Estimated by a model fitted to DFT

Compound  Theory  Remark  Separation work [J m-2]
P21/c XeF4(10-2) on Cmc21 HfGeTe4(010)  ML-predicted r2SCAN+rVV10  -  0.32
P63/mmc Ru(0001) on Fm-3m NaBr(100)  ML-predicted r2SCAN+rVV10  this method failed a lab check: work of separation  0.54